## Mg3Pb3Au2I12Cl2 (P21/c, no. 14)
ML-r2SCAN+rVV10 results
estimated band gap including spin-orbit coupling: 1.61 eV

## niobia (C2/m, no. 12), 300 K
ML-DFT-r2SCAN results
thermal diffusivity of the lattice: 4.1 mm²/s

## Na5Sb3 (Cmmm, no. 65)
ML-DFT-r2SCAN results
volume-specific absorption cross-section σ_abs/V of a small sphere in H₂O (700–1350 nm): 3.88 μm²/μm³

## TiAlVCrO6 (P1, no. 1)
ML-r2SCAN+U and HSE06 results
IIR of the strongest band: 1521 km/mol

## InF4 (C2/m, no. 12)
ML-DFT-r2SCAN results
average sound speed v_avg: 1.62 km s⁻¹

## PdMg2 (P-3m1, no. 164)
ML-DFT-r2SCAN results
Fermi-level DOS including spin-orbit effects: 0.336 per eV per atom

## Ca4N2HI (R-3m, no. 166)
ML-r2SCAN+rVV10 shifted to the HSE06 gap results
RI at 589 nm (polarization ⊥ c): 2.35

## Np3SeS3 (P21/m)
ML-r2SCAN+rVV10 results
elastic modulus c11: 103 GPa

## CuSc2O4 (Fd-3m, no. 227)
ML-DFT-r2SCAN results
birefringence: 0.010

## InAl2F9 (P321, no. 150)
ML-DFT-r2SCAN results
average volume per atom: 12.3 Å^3/atom

## HgAl2Se4 (I-4), at 300 K
ML-r2SCAN+rVV10 results
lattice part of the thermal conductivity along c: 2.12 W/m·K

## Zn2BeO3 (Imm2, no. 44), F_O, at the allowed chemical potentials that minimize its formation energy
ML-r2SCAN with HSE06 band edges results
remark: further charges may be stable
energy of formation for net charge -1 with the electron chemical potential at the VBM: 5.36 eV

## Ca8As3PO2 (Cmce, no. 64)
ML-r2SCAN+rVV10 results
elastic modulus c33: 114 GPa

## Ti2PdZn (Cmcm, no. 63)
ML-DFT-r2SCAN results
⟨ε2^inter⟩ (800–2500 nm): 40.1

## Ti2SnO6 (C2/m, no. 12)
ML-r2SCAN+U results
E: 242 GPa

## Hf4NiAu (P4/mmm, no. 123)
ML-DFT-r2SCAN results
ρλ: 15.7 ×10⁻¹⁶ Ω m²

## BePtBiO6 (P-31c, no. 163)
ML-DFT-r2SCAN results
elastic modulus c11: 285 GPa

## Ca2Pd3CuSn4 (P-4m2, no. 115)
ML-DFT-r2SCAN results
Im ε_inter at ħω = 1 eV: 28.9

## V5B12 (P6/mmm)
ML-DFT-r2SCAN results
volume-specific absorption cross-section σ_abs/V of a small sphere in H₂O (400–700 nm): 16.8 μm²/μm³

## Ba3Ir2Ge4 (C2/m, no. 12)
ML-DFT-r2SCAN results
optical reflectivity R at 550 nm: 39.5 %

## ScRu8Si7 (Pm-3m)
ML-DFT-r2SCAN results
remark: probably metallic, and in good metals electrons carry most of the heat
minimum phonon thermal conductivity: 1.46 W/m·K

## Y2ScPd2In3 (Amm2)
ML-DFT-r2SCAN results
lowest plasma frequency ωp: 2.76 eV

## Y6Ag5Sb (Immm, no. 71)
ML-DFT-r2SCAN results
worst-axis resistivity scaling figure of merit ρ0 × λ: 26.5 ×10⁻¹⁶ Ω m²

## Ba16Au8SN3 (P-3m1, no. 164)
ML-DFT-r2SCAN results
total DOS at the Fermi energy: 0.62 per eV per atom